None of the values below was calculated or measured; each is a machine-learned estimate of what the named method would yield. Some random noise has been added.

The ML-estimated r2SCAN result for the segregation energy (negative when the best interface site is more stable than a site inside the semiconductor) of a substitutional Al atom in the interfacial region of Sr/Si(111) (remark: an idealized interface) is about -1.80 eV.
If ML-estimated r2SCAN is used for an interface holding 7.5e14 atoms/cm² of O between Ag(001) and Ta-ended CuAl2-type Ta2B(001) (remark: not checked against measurements), the resulting relaxed separation energy per unit area is 0.78 J/m2.
Checked the ML-estimated r2SCAN dopant segregation energy (best interface site relative to the semiconductor interior, negative if the interface is preferred) for a single Mg atom replacing Si in the interfacial region of W/Si(001) (remark: an idealized interface) and got -2.9 eV.
Method: ML-estimated r2SCAN; property: segregation energy per dopant atom; structure: S at an interstitial site where PtGe2 meets Ge(111) (remark: an idealized interface); value: -1.6 eV.
If you need the segregation energy (energy change on moving the dopant from inside the semiconductor to its most stable interface site) for an interstitial Au atom at the interface that Si(111) forms with CrGe (remark: an idealized interface), ML-estimated r2SCAN gives about -1.8 eV.
Evaluating the relaxed separation work (lower of the values for leaving the impurity on the film or on the substrate) for the Pt(111)/orthorhombic perovskite-type LaInO3(001) interface after the addition of 11.3 Cr atoms per square nanometre (remark: this method failed a lab check: a work of adhesion's change between two substrates) with ML-estimated r2SCAN+rVV10 gives 3.06 J/m².
ML-estimated r2SCAN | the C interstitial at an interface site in the TaRh3 (relaxed from COD 1537859)/Si(110) stack (remark: an idealized interface) | best-site segregation energy | about -1.9 eV
The predicted relaxed separation work (lower of the values for leaving the impurity on the film or on the substrate) for an overlayer of Sn(100) on W5Si3-type Mo5Si3(101) with 2.9e14 H atoms per square centimetre at the buried interface (remark: not checked against measurements), using ML-estimated r2SCAN, is about 1.6 J/m2.
Within the ML-estimated r2SCAN approximation, the segregation energy (negative when the best interface site is more stable than a site inside the semiconductor) for one Cl atom in an interstitial position at the interface of SiGe(001) with an overlayer of Eu (remark: an idealized interface) takes the value -7.47 eV.
The ML-estimated r2SCAN data give the relaxed film-substrate work of separation for an interface holding 11.9 atoms/nm² of F between Mo(110) and Sr-ended orthorhombic perovskite-type SrZrO3(101) (remark: not checked against measurements) as about 0.7 J/m2.
The pair binding strength (energy by which the neutral pair lies below its separate neutral constituents) obtained with ML-estimated HSE06 for interstitial Fe with the Cu_Si substitutional defect as its nearest neighbour in SiGe, ordered as zinc blende (the real alloy is random) is 2.02 eV.
For the binding energy (separated minus paired, all defects neutral) of a single Li interstitial trapped at the W vacancy in WSe2 (P63/mmc), ML-estimated HSE06 yields about 2.4 eV.
ML-estimated r2SCAN+rVV10 puts the work of separation (relaxed, with the impurity staying on whichever surface gives the lower energy) for K(110)/LaB6(111) (calcium hexaboride structure) with 1 ML of F between film and substrate (remark: this method has passed no lab check, and failed one on pairs that react) at 0.8 J/m².
For the TiAl(101)-on-TaN-ended Ta2N(11-21) (ε-Fe2N structure) interface carrying 8.8 atoms of Si per square nanometre (remark: not checked against measurements), the interfacial work of separation expected from ML-estimated r2SCAN is about 2.6 J/m2.
The table lists the ML-estimated r2SCAN interfacial segregation energy for an extra O atom between lattice sites at the junction of Pt3Si and Ge(001) (remark: an idealized interface) as -1.3 eV.
